Surrogate-model predictions

ThTe(100)/V2GaC(0001) / estimated r2SCAN+rVV10 / work of interfacial separation 3.66 J m-2
Ni(001) on Ta-ended Ta2AlC(0001) (211 MAX structure) / estimated r2SCAN+rVV10 (remark: this method has passed no lab check, and failed one on pairs that react) / work of separation (WoS) 5.42 J m-2
Nb2C(100)/Ru(10-11) / estimated r2SCAN+rVV10 / work of interfacial separation 4.42 J m-2
Fe3O4(110)/Mo3Si(110) / estimated r2SCAN+rVV10 / work of interfacial separation 2.88 J m-2
Cu(100)/PmPo(100) / estimated r2SCAN+rVV10 / work of interfacial separation 1.86 J m-2
SrPd2(100)/Co2Al9(001) / estimated r2SCAN+rVV10 / work of interfacial separation 3.07 J m-2
HfSi(001)/ScPt3(100) / estimated r2SCAN+rVV10 / work of interfacial separation 3.98 J m-2
Fddd TiSi2(001) on P21/c MoO2(010) / estimated r2SCAN+rVV10 / work of interfacial separation 2.39 J m-2
Au(100)/AgI(100) / estimated r2SCAN+rVV10 (remark: this method failed a lab check: work of separation) / work of interfacial separation 0.86 J m-2
Pm-3m Ni3Ge(100) on Fd-3m LaRu2(100) / estimated r2SCAN+rVV10 / work of interfacial separation 3.97 J m-2
MoB(001)/BeF2(10-11) / estimated r2SCAN+rVV10 (remark: this method failed a lab check: work of separation) / work of interfacial separation 0.75 J m-2
TaN(10-10) [P-6m2]/NbP(103) / estimated r2SCAN+rVV10 / work of interfacial separation 1.26 J m-2
P4/mmm MnGa(001) on Cmcm DyCl3(001) / estimated r2SCAN+rVV10 (remark: this method failed a lab check: work of separation) / work of interfacial separation 0.78 J m-2
ScRh3(100)/GaAs(100) / estimated r2SCAN+rVV10 (remark: this method failed a lab check: work of separation) / work of interfacial separation 3.67 J m-2
Cu(111)/TaS3(10-2) / estimated r2SCAN+rVV10 / work of interfacial separation 0.98 J m-2
CoGe(100)/Li3P(0001) / estimated r2SCAN+rVV10 (remark: this method failed a lab check: work of separation) / work of interfacial separation 1.4 J m-2
VC(110)/Mg(0001) interface / estimated r2SCAN+rVV10 (remark: this method has passed no lab check, and failed one on pairs that react) / work of separation (WoS) 3.2 J m-2
Os(10-10)/Ni(100) / estimated r2SCAN+rVV10 / work of interfacial separation 4.96 J m-2
Mo3Ge(100)/ZrH2(112) / estimated r2SCAN+rVV10 / work of interfacial separation 3.83 J m-2
Au(110)/SrMoO4(101) / estimated r2SCAN+rVV10 (remark: this method failed a lab check: work of separation) / work of interfacial separation 0.55 J m-2
P63/mcm Ti5Si3(0001) on Im-3m V(110) / estimated r2SCAN+rVV10 / work of interfacial separation 4.52 J m-2
TiRu(110)/InGaSb2(001) [zincblende (100)] / estimated r2SCAN+rVV10 (remark: this method failed a lab check: work of separation) / work of interfacial separation 2.4 J m-2
P4132 Nb3Al2C(110) on Pnma ThS2(011) / estimated r2SCAN+rVV10 (remark: this method failed a lab check: work of separation) / work of interfacial separation 2.12 J m-2
Pm-3m TbHg(111) on P63/mmc Ta3AlC2(0001) / estimated r2SCAN+rVV10 / work of interfacial separation 3.23 J m-2